Within ML-DFT-r2SCAN, Pd$_{4}$Hg$_{2}$Ru (C2/m) is found to have a highest plasma frequency of 4.24 eV.
Within ML-DFT-r2SCAN, Zr$_{6}$Sc$_{3}$Co$_{2}$AgPd$_{3}$ (P6$_{3}$mc) is found to have a net moment of 0.001 μB per atom.